{"formula": "CaPb2S3", "sg": "No. 71", "xc": "ML-r2SCAN+rVV10", "electron mass (along c) [m_e]": 0.8}
{"formula": "CoScO3", "sg": "No. 62", "xc": "ML-r2SCAN+U", "electron mass (along c) [m_e]": 1.6}
{"formula": "SrYAgTe3", "sg": "No. 137", "xc": "ML-r2SCAN+rVV10", "electron mass (along c) [m_e]": 1.2}
{"formula": "CeIrSbO6", "sg": "No. 149", "xc": "ML-r2SCAN meta-GGA", "electron mass (along c) [m_e]": 26}